Learned estimates of DFT results for materials that may not exist:

Formula, Functional, Remark, Separation work [J/m2]
aluminum(111) on yttrium oxide (110), ML-r2SCAN+rVV10, this method failed a lab check, 1.22
osmium(0001) on SrVO3(110), ML-r2SCAN+rVV10, this method failed a lab check, 1.55
CuAu(101) on PtCoO2(01−12) (delafossite structure), ML-r2SCAN+rVV10, this method failed a lab check, 1.87
rhenium(0001) on Mo-terminated dimolybdenum boride (001), ML-r2SCAN+rVV10, this method failed a lab check, 5.70
RuAl(110) on B-ended AlB2(0001) (aluminium diboride structure), ML-r2SCAN+rVV10, this method failed a lab check, 4.16
potassium(110) on polar orthorhombic hafnia-structured zirconia(100), ML-r2SCAN+rVV10, this method failed a lab check, 0.61
Cu(001) on SnO2-ended BaSnO3(001) (cubic perovskite structure), ML-r2SCAN+rVV10, this method failed a lab check, 1.68
tantalum(110) on dinickel boride (112), ML-r2SCAN+rVV10, this method failed a lab check, 5.02
Pd(111) on TiB(101) (FeB structure), ML-r2SCAN+rVV10, this method failed a lab check, 4.46
iron(110) on Nb-terminated niobium diboride (0001), ML-r2SCAN+rVV10, this method failed a lab check, 5.21
CuAu(101) on rutile-structured germanium dioxide (100), ML-r2SCAN+rVV10, this method failed a lab check, 0.56
gallium(010) on O-terminated PtCoO2(0001), ML-r2SCAN+rVV10, this method failed a lab check, 2.81
TiN(001) on Pb-ended PbTiO3(100) (tetragonal perovskite structure), ML-r2SCAN+rVV10, this method failed a lab check, 0.75
titanium aluminide (101) on Al-terminated Ta2AlC(0001), ML-r2SCAN+rVV10, this method failed a lab check, 3.37
antimony(0001) on magnesium oxide (110), ML-r2SCAN+rVV10, this method failed a lab check, 0.56
gallium(010) on SnO2-terminated barium stannate (001), ML-r2SCAN+rVV10, this method failed a lab check, 1.51